Estimated by a model fitted to DFT

- α-quartz germanium dioxide in P3_121, Na_i-C_i: surrogate HSE06 Eb (neutral pair from neutral constituents, positive if bound) 2.07 eV
- alpha-quartz silica in P3_221, Li_i-K_i: estimated HSE06 Eb (K_i[+] + Li_i[+] -> (K_i–Li_i)[2+], positive if bound) -1.02 eV
- gallium nitride, Li_i-F_i: ML-HSE06 (remark: shallow levels aren't counted) charge-state transition level (0/2+) referenced to the VBM 0.28 eV
- hafnium oxide in P2_1/c, oxygen-vacancy-assisted migration of oxygen-site carbon, monoclinic, doubly negative: surrogate HSE06 migration barrier 3.41 eV
- zincblende silicon carbide, P_Si-Cl_C: ML-predicted HSE06 Eb (Cl_C[2+] + P_Si[+] -> (Cl_C–P_Si)[3+], positive if bound) -0.68 eV
- beta-Ga2O3 in C2/m, P on O's site next to Si on Ga's site: ML-estimated HSE06 Eb (Fermi energy at the conduction band edge, positive if bound) 0.35 eV
- zinc oxide, Re_Zn-La_Zn: ML-HSE06 Eb (Fermi energy at the conduction band edge, positive if bound) -0.12 eV
- magnesium oxide, Nb_Mg-Na_Mg: ML-predicted HSE06 Eb (Na_Mg[-] + Nb_Mg[2+] -> (Na_Mg–Nb_Mg)[+], positive if bound) 0.87 eV